A fitted model's guesses for real and hypothetical materials (not simulated directly).

Formula	Space group	Case	Functional	Remark	Result
NiBi9O15	P-1	-	ML-DFT (r2SCAN)	-	K0 49.2 GPa
MoIn8(PF6)7F6	P1	-	ML-DFT (r2SCAN)	-	K0 9.8 GPa
amorphous As94La6 oxide	-	-	ML-DFT (r2SCAN)	a learned potential made the glass	formation energy -1.88 eV/atom
Ba2Cu2Al3	C2/m	Al/Cu site exchange, charge: 0	ML-DFT (r2SCAN)	-	antisite pair formation energy (nearby sites) 0.53 eV
NaHgAsS3	Cmce	(110) surface, from the bulk band edges	ML-hybrid DFT (HSE06)	-	IP 5.98 eV
KHo(CO3)2	C2/c	(110) slab	ML-DFT (r2SCAN)	-	E_surf 0.51 J m-2
a-Zr–Sc–Sr–O (23.9 at.% Zr, 9.6 at.% Sc, 2.1 at.% Sr and 64.3 at.% O)	-	-	ML-r²SCAN+rVV10	a learned potential made the glass	modulus of elasticity 133 GPa
Ba2ScGaO5	Imma	substitutional N impurity at the O site (N_O)	ML-hybrid DFT (HSE06)	further charges may be stable	(0/−1) thermodynamic transition level above the valence band edge 1.62 eV
SrLa5Zn16Ni	Cccm	-	ML-DFT (r2SCAN)	-	ρ(300 K) 123 micro-ohm cm
Cs6Li3Ga3Si4As2P8	Ibam	-	ML-GW (G0W0 from r²SCAN)	-	estimated energy band gap 2.33 eV
Sr4V2O9	P6_3/m	-	ML-r²SCANh	-	electronic dielectric constant 3.31
amorphous Si63Zr19Al18 oxynitride with 20% N	-	-	ML-r²SCAN+rVV10	a learned potential made the glass	modulus of elasticity 110 GPa
a-Zr–Mg–Sn–O (18.4 at.% Zr, 10.3 at.% Mg, 8.1 at.% Sn and 63.2 at.% O)	-	-	ML-r²SCAN+rVV10	a learned potential made the glass	ρ 5.24 g/cm3
LaSb7O12	P2_1/c	substitutional F impurity at the O site (F_O), at the chemical potential limit most favorable to the defect	ML-r²SCAN with HSE06 band edges	further charges may be stable	defect formation energy at mid-gap 0.21 eV
CdV2(P2O7)2	P-1	-	ML-r²SCAN+U	-	K0 83 GPa
largely disordered NbBi on amorphous Al2O3	-	-	ML-DFT (r2SCAN)	a learned potential made the glass	unrelaxed W_sep 0.38 J m-2